Compound & Method & Remark & Barrier height for electrons going from LaSc0.75Y0.25O3 to Ba0.5Ca0.5SnO3 [eV] \\
\hline
LaSc0.75Y0.25O3/Ba0.5Ca0.5SnO3 interface grown on KTaO3(001) & an ML model of a dielectric-dependent hybrid+SOC & this method failed a lab check & -2.95 \\